Formula; Symmetry; System; Method; Remark; Result
AgSn4(PO4)6; P-1; (11-1) surface, from the bulk band edges; ML-r²SCAN; -; ionization potential 8.2 eV
MgTm3Na4C3N9; #2; -; ML-r²SCAN; -; electronic permittivity 4.0
silver phosphide AgP15; #2; boron substituting for phosphorus; ML-HSE; further charges may be stable; transition level above valence band (0/-1) 0.7 eV
ML MoSSe (Se side down) in contact with TiS2; -; -; ML-r²SCAN+rVV10 with HSE06 band edges; this method failed a lab check; electron barrier 1.8 eV
Si2SnRh2Se3; #121; -; ML-r²SCAN; -; mean lattice thermal conductivity with one isotope of each element at 300 K by the Boltzmann equation in r2SCAN 10 W/(m K)
a-IGZO (Zn:In:Ga = 42:39:19); -; -; ML-r²SCAN+rVV10; a learned potential made the glass; Young's modulus 101 GPa
Cmcm CaSO4(001) on Pnnm FeSe2(001); -; -; ML-r²SCAN+rVV10 with HSE06 band edges; -; valence offset (film less substrate) -3.4 eV
CuIn3Sb2Te2; P-4m2; Sb and Cu on each other's sites, charge: 0; ML-r²SCAN+rVV10; -; energy to exchange two nearby atoms 2.1 eV
beryllium hafnium oxide BeHf2O5; #14; -; ML-r²SCAN; -; shear modulus 96 GPa
TiPdCu2; P-3m1; -; ML-r²SCAN; -; formation energy -0.2 eV/atom
amorphous tellurium silicon lanthanum oxide (Si/(Te+Si+La) = 0.29, La/(Te+Si+La) = 0.06); -; -; ML-r²SCAN+rVV10; a learned potential made the glass; formation energy -1.8 eV/atom
amorphous Hf56As27Zr17 oxynitride with 23% N; -; -; ML-r²SCAN+rVV10; a learned potential made the glass; formation energy -2.8 eV/atom